Surrogate-model predictions

alpha-quartz GeO2 [P3121], single H interstitial and interstitial C on neighbouring sites by surrogate HSE06 (remark: shallow levels aren't counted) => +1/0 level relative to the VBM 3.95 eV
theta-Al2O3, Na substituting for Al paired with the Y-on-Al substitution at nearest-neighbour distance by ML-predicted HSE06 (remark: shallow levels aren't counted) => location of ε(0/-1) above the valence band edge 1.34 eV
monoclinic HfO2, interstitial Cu next to a K interstitial by ML-estimated HSE06 (remark: shallow levels aren't counted) => transition level above valence band (+4/+3) 0.44 eV
diamond cubic Si, complex of substitutional Ag on the Si site and Sn at a site normally held by Si at nearest-neighbour separation by ML-predicted HSE06 (remark: shallow levels aren't counted) => +1/0 ionization level above the VBM 0.2 eV
zinc-blende GaAs, substitutional N on the As site next to Na occupying one Ga site by ML-HSE06 (remark: shallow levels aren't counted) => transition level above valence band (-1/-2) 0.33 eV
InGaZnO4 [P2/m], Ga_Zn-V_Ga pair, an ordered alloy by estimated HSE06 (remark: shallow levels aren't counted) => transition level above valence band (+2/+1) 0.13 eV
bixbyite In2O3 [Ia-3], Be on In's site next to Na on In's site by surrogate HSE06 (remark: shallow levels aren't counted) => +1/0 charge-state transition energy above the VBM 0.67 eV
alpha-quartz SiO2 [P3221], B on the Si site paired with a Na_Si substitution by estimated HSE06 (remark: shallow levels aren't counted) => transition level above valence band (-2/-3) 4.36 eV
wurtzite GaN [P63mc], single N atom replacing Ga adjacent to P at a site normally held by N by ML-estimated HSE06 (remark: shallow levels aren't counted) => transition level for +1/0 relative to the VBM 1.65 eV
rock-salt MgO, Ti on the Mg sublattice as a nearest neighbour of Sn occupying one Mg site by ML-estimated HSE06 (remark: shallow levels aren't counted) => ε(+1/0) − E_V 4.97 eV
hexagonal BN, N monovacancy as a nearest neighbour of the Zn_B substitutional defect by surrogate HSE06 (remark: shallow levels aren't counted) => 0/-1 thermodynamic level (from VBM) 4.34 eV
4H-SiC, Be_C-Ga_Si complex by surrogate HSE06 (remark: shallow levels aren't counted) => transition level above valence band (0/-1) 0.97 eV
zinc-blende InP, Li on In's site next to Se on P's site by estimated HSE06 (remark: shallow levels aren't counted) => transition level above valence band (0/-1) 0.1 eV
diamond, O on C's site next to Se on C's site by ML-predicted HSE06 (remark: shallow levels aren't counted) => transition level above valence band (+1/0) 2.27 eV
β-Ga2O3, Ta replacing a Ga atom beside a Mg atom occupying a Ga site by surrogate HSE06 (remark: shallow levels aren't counted) => E(+1/0) − E_VBM 3.79 eV
zinc-blende AlAs [F-43m], first-neighbour pair formed by substitutional La on the Al site and Cl substituting for As by ML-estimated HSE06 (remark: shallow levels aren't counted) => ε(+2/+1) referenced to the valence band edge 1.31 eV
α-Ge, K interstitial with substitutional O on the Ge site as its nearest neighbour by estimated HSE06 (remark: shallow levels aren't counted) => +1/0 thermodynamic level (from VBM) 0.39 eV
hexagonal La2O3 [P-3m1], Zn_La-Li_i complex by ML-HSE06 (remark: shallow levels aren't counted) => 0/-2 level relative to the VBM 4.63 eV
monoclinic ZrO2 [P21/c], F_i interstitial paired with a Mn_i interstitial by ML-estimated HSE06 (remark: shallow levels aren't counted) => -1/-2 thermodynamic level (from VBM) 4.73 eV
Hf0.5Zr0.5O2 in hafnia's polar orthorhombic form, with Hf and Zr in alternate (001) planes, nearest-neighbor pair of an extra, interstitial K atom and K at a Zr site by ML-estimated HSE06 (remark: shallow levels aren't counted) => ε(0/-2) referenced to the valence band edge 1.63 eV
anatase (TiO2), As on O's site next to Ta on Ti's site by surrogate HSE06 (remark: shallow levels aren't counted) => +2/0 charge-state transition energy above the VBM 2.38 eV
bulk 2H-MoS2, Lu on Mo's site next to Ta on Mo's site by estimated HSE06 (remark: shallow levels aren't counted) => transition level above valence band (-1/-2) 0.42 eV
2H-WSe2 [P63/mmc], Mg atom occupying a W site next to substitutional Mn on the W sublattice by ML-predicted HSE06 (remark: shallow levels aren't counted) => E(-1/-2) − E_VBM 0.86 eV
zircon-type HfSiO4, first-neighbour pair formed by the Mg-on-Hf substitution and Zr at a site normally held by Si by surrogate HSE06 (remark: shallow levels aren't counted) => transition level for +1/0 relative to the VBM 0.43 eV
cubic Sc2O3, first-neighbour pair formed by Zn at a site normally held by Sc and the Li interstitial by surrogate HSE06 (remark: shallow levels aren't counted) => transition level for +1/0 relative to the VBM 0.77 eV
zinc-blende ZnSe [F-43m], Ni on the Zn sublattice immediately neighbouring the Ti-on-Zn substitution by ML-estimated HSE06 (remark: shallow levels aren't counted) => thermodynamic charge transition level (+2/+1) from the valence band 0.89 eV
wurtzite AlN [P63mc], Re at a site normally held by Al next to substitutional Nb on the Al site by ML-estimated HSE06 (remark: shallow levels aren't counted) => location of ε(0/-1) above the valence band edge 4.51 eV
beta-Si3N4 [P63/m], complex of a potassium atom at an interstitial site and a Li_i interstitial by surrogate HSE06 (remark: shallow levels aren't counted) => +2/0 level relative to the VBM 3.73 eV
2H-WS2 [P63/mmc], magnesium in place of one tungsten atom paired with titanium replacing a tungsten atom by ML-HSE06 (remark: shallow levels aren't counted) => thermodynamic charge transition level (0/-1) from the valence band 0.06 eV